Q: What does ML-r2SCAN give for Mg₂Sb₂O₇ (Imma) (remark: without LO-TO splitting)?
A: The top optical phonon is 858 cm⁻¹.

Task: estimate the ML-r2SCAN result for Cd₂Fe₂H (P4/mmm).
Answer: bulk modulus 99 GPa